Estimates, from a fitted model

Columns: ML-estimated band gap energy [eV]; ML-estimated dielectric constant
GeNa2S4Zn is 3.2 9.7
CsPbBr1.58Cl1.42 is 2.6 24.8
Ag0.004Cu0.046NdS2 is 2.0 19.4
rhombohedral La1.91Fe0.09O3 (#167) is 3.6 21.8
Co0.3Cd0.7I2 is 3.0 8.5
Cu2ZnSb0.02Sn0.98Se4 (I-4) is 1.0 12.4
CuGa0.61Cr0.39O2 is 2.8 9.4
YAgZrS4 is 1.8 18.7
AgGeNO is 2.4 9.3
tetragonal Ca3Si2Te7 (#139) is 1.3 13.1
TlBa2(SeH)7 is 2.2 10.9
Ca5O13Ti4 is 3.4 224
Cs3Li0.3Na0.7Sn3Se8 is 2.1 9.5
RbTa3(CO3)4 is 3.5 17.4
Ba3InO4Cl is 3.8 15.6
La2FePdO6 is 1.0 23.3
PBrO is 4.0 6.6
Rb2Cu2GeS4 (Ibam) is 2.6 8.7
Gd0.05Sm0.95InO3 is 4.2 17.1
orthorhombic Y2ClCN1.2O1.8 (#65) is 4.2 10.2
Tb4Ga6S3O12 is 3.4 13.4
NbCd2N3 is 2.0 19.4
Sr4Li2H6PtI8 is 3.1 8.6
YBiSSeO is 0.60 60
Ba0.9Sr0.1Al4Se7 is 3.4 12.1
ZrMnO4 is 1.9 22.2
Sc1.6La0.4O3 is 5.9 22.2
Na0.02K3.98MnH6 is 3.2 6.7
Na6Zn0.9Ni0.1O4 is 2.8 7.9
Bi5O8 is 2.7 33.6
KBaFeF6 is 3.8 8.8
CrTeS3.8Se0.2 is 1.1 17.3